compound & symmetry & system & functional & remark & result \\
\hline
V$_{2}$C (110)–Ca (001) interface & - & - & ML-r2SCAN+rVV10 & this method failed a lab check & interface separation energy 2.1 J m⁻² \\
GdB$_{2}$/AlGaN$_{2}$ (0001) metal-semiconductor junction & - & - & ML-DFT (r2SCAN) & - & interfacial energy 0.0 J m⁻² \\
Ag2NiGeF8 & P2/m & at 300 K & ML-r2SCAN+U & - & phonon thermal conductivity of the isotopically pure crystal 1.2 W/(m K) \\
CuAl$_{2}$ (101)/CuAlSe$_{2}$ (101) Schottky contact & - & - & ML-r2SCAN+rVV10 with HSE06 band edges & this method failed a lab check & Schottky barrier Φ$_{n}$ 1.1 eV \\
Ge(SeO3)2 & P21/c & Ga on Ge's site & ML-hybrid DFT (HSE06) & further charges may be stable & (-1/0) CTL above the VBM 0.7 eV \\
K$_{3}$H$_{5}$P$_{4}$O$_{14}$ & C2/c & - & ML-DFT (r2SCAN) & - & effective mass of electrons 0.5 mₑ \\
Al$_{14}$Ti(110) surface & P4$_{2}$/mnm & - & ML-DFT (r2SCAN) & - & vacuum work function 4.1 eV \\
Mo4SiB2 & Cmmm & - & ML-DFT (r2SCAN) & - & ΔH$_{f}$ -0.4 eV/atom \\
In$_{0.5}$Ga$_{0.5}$As$_{0.9375}$Sb$_{0.0625}$/InAs heterostructure, coherently strained to (001)-oriented In$_{0.75}$Al$_{0.25}$As & - & - & ML-HSE06 with spin–orbit coupling & this method failed a lab check & conduction band lineup (InAs measured from In$_{0.5}$Ga$_{0.5}$As$_{0.9375}$Sb$_{0.0625}$) -0.1 eV \\
amorphous Al76Sc24 oxide & - & - & ML-r2SCAN with HSE06's shift & a learned potential made the glass; this method failed a lab check & estimated Tauc optical gap 5.9 eV \\
Al$_{x}$Ga$_{1-x}$Sb (x = 0.375)/Al$_{0.1875}$Ga$_{0.8125}$As$_{0.0625}$Sb$_{0.9375}$ heterostructure, coherently strained to (001)-oriented InAs & - & - & ML-HSE06 with spin–orbit coupling & this method failed a lab check & valence band lineup (Al$_{0.375}$Ga$_{0.625}$Sb measured from Al$_{0.1875}$Ga$_{0.8125}$As$_{0.0625}$Sb$_{0.9375}$) 0.0 eV \\
Cd$_{5}$TeS$_{4}$ & I-4 & - & ML-DFT (r2SCAN) & - & clamped-ion permittivity ε$_{∞}$ computed with the r2SCAN functional 6.0 \\
Fe$_{2}$YSi$_{2}$(110) surface & I4/mmm & - & ML-DFT (r2SCAN) & - & surface energy 1.9 J m⁻² \\
MgRh$_{3}$Sc$_{4}$ & Pm-3m & - & ML-DFT (r2SCAN) & - & plasma frequency ω$_{p}$ 4.0 eV \\
amorphous TiO$_{2}$-La$_{2}$O$_{3}$-HfO$_{2}$ (molar ratio 58.6:14.9:26.4) & - & - & ML-r2SCAN+rVV10 & a learned potential made the glass & Young modulus 112 GPa \\
Zn$_{x}$Cd$_{1-x}$Se (x = 0.6875)/Hg$_{x}$Zn$_{1-x}$Se (x = 0.375) heterostructure, coherently strained to (001)-oriented Zn$_{0.75}$Cd$_{0.25}$Se & - & - & ML-HSE06 with spin–orbit coupling & this method failed a lab check & conduction band lineup (Hg$_{0.375}$Zn$_{0.625}$Se measured from Zn$_{0.6875}$Cd$_{0.3125}$Se) -0.6 eV \\
KTaO$_{3}$/Sr$_{x}$Ca$_{1-x}$ZrO$_{3}$ (x = 0.5) heterostructure, coherently strained to (001)-oriented KTa$_{0.75}$Nb$_{0.25}$O$_{3}$ & - & - & an ML model of a dielectric-dependent hybrid with spin–orbit coupling & this method failed a lab check & conduction band lineup (Sr$_{0.5}$Ca$_{0.5}$ZrO$_{3}$ measured from KTaO$_{3}$) 2.0 eV \\
CrSe & Fm-3m & - & ML-DFT (r2SCAN) & - & bulk resistivity at room temperature 43 uOhm cm \\
amorphous Au75Zr13Hf9Si3 oxide & - & - & ML-r2SCAN+rVV10 & a learned potential made the glass & ρ 8.4 g/cc \\
TaMgLiO$_{4}$ & P4$_{1}$22 & - & ML-hybrid DFT (HSE06) & - & estimated band gap 6.2 eV \\
In0.3125Ga0.6875As/In0.6875Al0.3125P on GaAs(001) & - & - & ML-HSE06 with spin–orbit coupling & this method failed a lab check & conduction band lineup (In$_{0.6875}$Al$_{0.3125}$P measured from In$_{0.3125}$Ga$_{0.6875}$As) 0.6 eV \\
KNaAg2Te2 & C2/m & - & ML-GW (G0W0@r2SCAN) & - & estimated band gap 1.5 eV \\
C$_{8}$H$_{12}$Br$_{2}$O & Amm2 & - & ML-r2SCAN+rVV10 & - & ΔH$_{f}$ -0.2 eV/atom \\
crystalline MoTaC$_{2}$ on top of amorphous Al$_{2}$O$_{3}$ & - & - & ML-DFT (r2SCAN) & a learned potential made the glass & unrelaxed W$_{ad}$ 1.2 J m⁻² \\